## InGaSb (12.5% In)/In0.625Al0.25Ga0.125Sb heterojunction on a (110) Al0.375Ga0.625Sb substrate
ML-HSE06 + spin-orbit coupling results
remark: this method failed a lab check
barrier height for holes going from In0.125Ga0.875Sb to In0.625Al0.25Ga0.125Sb: -0.08 eV

## AlGaN (50% Al)/InGaN (12.5% In) heterojunction on a (0001) GaN substrate
ML-HSE06 + spin-orbit coupling results
remark: this method failed a lab check
barrier height for holes going from Al0.5Ga0.5N to In0.125Ga0.875N: -0.49 eV

## CdSe/In0.375Al0.625As0.75Sb0.25 heterojunction on a (001) InP substrate
ML-HSE06 + spin-orbit coupling results
remark: this method failed a lab check
barrier height for holes going from CdSe to In0.375Al0.625As0.75Sb0.25: -0.82 eV

## InGaAs (56.25% In)/In0.25Al0.25Ga0.5As0.4375Sb0.5625 heterojunction on a (001) ZnSe substrate
ML-HSE06 + spin-orbit coupling results
remark: this method failed a lab check
barrier height for holes going from In0.5625Ga0.4375As to In0.25Al0.25Ga0.5As0.4375Sb0.5625: -0.52 eV